Values estimated by a neural network for real and hypothetical materials.

With ML-r2SCAN with HSE06's shift, we obtain for Hf-Si-Al-O glass (cation ratio Hf:Si:Al = 60:25:15) (remark: a learned potential made the glass; this method failed a lab check) a n at 633 nm of 1.887. With ML-r2SCAN with HSE06's shift, we obtain for In/Si-doped La2O3 glass (11 cation % In and 9 cation % Si) (remark: a learned potential made the glass; this method failed a lab check) a n at 633 nm of 2.039. With ML-r2SCAN with HSE06's shift, we obtain for amorphous Al57La26Dy17 oxide (remark: a learned potential made the glass; this method failed a lab check) a n at 633 nm of 1.841. Calculations on amorphous La64Al20Y16 oxynitride with 39% N with ML-r2SCAN with HSE06's shift (remark: a learned potential made the glass; this method failed a lab check) yield a n at 633 nm of 2.295. With ML-r2SCAN with HSE06's shift, we obtain for a-Si–Al–O–N (21.7 at.% Si, 17.8 at.% Al, 41.1 at.% O and 19.4 at.% N) (remark: a learned potential made the glass; this method failed a lab check) a n at 633 nm of 1.738. Calculations on Te-Ba-Ti-O glass (cation ratio Te:Ba:Ti = 64:31:5) with ML-r2SCAN with HSE06's shift (remark: a learned potential made the glass; this method failed a lab check) yield a n at 633 nm of 1.978. Calculations on amorphous Y52Ti48 oxide with ML-r2SCAN with HSE06's shift (remark: a learned potential made the glass; this method failed a lab check) yield a n at 633 nm of 2.157. Calculations on amorphous In44W35Ge21 oxide with ML-r2SCAN with HSE06's shift (remark: a learned potential made the glass; this method failed a lab check) yield a n at 633 nm of 1.934. Calculations on amorphous Sb59Fe38Zn3 oxide with ML-r2SCAN with HSE06's shift (remark: a learned potential made the glass; this method failed a lab check) yield a n at 633 nm of 2.056. With ML-r2SCAN with HSE06's shift, we obtain for Ta-La-Zn-O glass (cation ratio Ta:La:Zn = 69:23:8) (remark: a learned potential made the glass; this method failed a lab check) a n at 633 nm of 2.080. With ML-r2SCAN with HSE06's shift, we obtain for amorphous Sn66In16Si15C3 oxide (remark: a learned potential made the glass; this method failed a lab check) a n at 633 nm of 1.978. With ML-r2SCAN with HSE06's shift, we obtain for Al-P-Ti-O glass (cation ratio Al:P:Ti = 39:31:30) (remark: a learned potential made the glass; this method failed a lab check) a n at 633 nm of 1.775. With ML-r2SCAN with HSE06's shift, we obtain for thallium-lanthanum-boron-nitrogen glass (31 at.% Tl, 29 at.% La, 21 at.% B and 19 at.% N, ρ = 2.413 g/cm³) (remark: a learned potential made the glass; this method failed a lab check) a n at 633 nm of 2.622. Calculations on (P0.77Nb0.23)2O5 glass with ML-r2SCAN with HSE06's shift (remark: a learned potential made the glass; this method failed a lab check) yield a n at 633 nm of 1.728. Calculations on (Bi0.63La0.37)2O3 glass with ML-r2SCAN with HSE06's shift (remark: a learned potential made the glass; this method failed a lab check) yield a n at 633 nm of 2.234. Calculations on (Si0.89Hf0.11)O2 glass with ML-r2SCAN with HSE06's shift (remark: a learned potential made the glass; this method failed a lab check) yield a n at 633 nm of 1.518. Calculations on Si20.8Sr15.9B4.1O50.3N8.9 glass with ML-r2SCAN with HSE06's shift (remark: a learned potential made the glass; this method failed a lab check) yield a n at 633 nm of 1.669. Calculations on (HfO2)0.61(TiO2)0.25(TeO2)0.14 glass with ML-r2SCAN with HSE06's shift (remark: a learned potential made the glass; this method failed a lab check) yield a n at 633 nm of 2.165. With ML-r2SCAN with HSE06's shift, we obtain for Ge-doped Ta2O5 glass (6 cation % Ge) (remark: a learned potential made the glass; this method failed a lab check) a n at 633 nm of 2.083. Calculations on Hf-Si-In-O glass (cation ratio Hf:Si:In = 47:36:17) with ML-r2SCAN with HSE06's shift (remark: a learned potential made the glass; this method failed a lab check) yield a n at 633 nm of 1.859. With ML-r2SCAN with HSE06's shift, we obtain for Ti-Al-O glass (cation ratio Ti:Al = 66:34) (remark: a learned potential made the glass; this method failed a lab check) a n at 633 nm of 2.195. Calculations on amorphous Si41N35H24 at 2.270 g/cm³ with ML-r2SCAN with HSE06's shift (remark: a learned potential made the glass; this method failed a lab check) yield a n at 633 nm of 2.225. With ML-r2SCAN with HSE06's shift, we obtain for Ge-Ba-O glass (cation ratio Ge:Ba = 71:29) (remark: a learned potential made the glass; this method failed a lab check) a n at 633 nm of 1.749. With ML-r2SCAN with HSE06's shift, we obtain for IGTO glass (In:Ga:Sn = 43:35:22) (remark: a learned potential made the glass; this method failed a lab check) a n at 633 nm of 2.043. With ML-r2SCAN with HSE06's shift, we obtain for amorphous Mg37Sr37La18Hf8 oxide (remark: a learned potential made the glass; this method failed a lab check) a n at 633 nm of 1.876. Calculations on amorphous Mo58Zn34Al8 oxynitride with 24% N with ML-r2SCAN with HSE06's shift (remark: a learned potential made the glass; this method failed a lab check) yield a n at 633 nm of 2.205. With ML-r2SCAN with HSE06's shift, we obtain for Y/Ta-doped TiO2 glass (14 cation % Y and 7 cation % Ta) (remark: a learned potential made the glass; this method failed a lab check) a n at 633 nm of 2.340. With ML-r2SCAN with HSE06's shift, we obtain for Al25.9Zn17.6Lu2.8O39.7N14 glass (remark: a learned potential made the glass; this method failed a lab check) a n at 633 nm of 1.921. Calculations on amorphous Hf41Al33Zr26 oxide with ML-r2SCAN with HSE06's shift (remark: a learned potential made the glass; this method failed a lab check) yield a n at 633 nm of 2.013. Calculations on Si:H glass (6 at.% H, ρ = 2.448 g/cm³) with ML-r2SCAN with HSE06's shift (remark: a learned potential made the glass; this method failed a lab check) yield a n at 633 nm of 4.12. With ML-r2SCAN with HSE06's shift, we obtain for Sn-Ga-Ge-O glass (cation ratio Sn:Ga:Ge = 62:29:9) (remark: a learned potential made the glass; this method failed a lab check) a n at 633 nm of 2.016. With ML-r2SCAN with HSE06's shift, we obtain for Hf22.2Zr10.7La5.4O37N24.7 glass (remark: a learned potential made the glass; this method failed a lab check) a n at 633 nm of 2.422.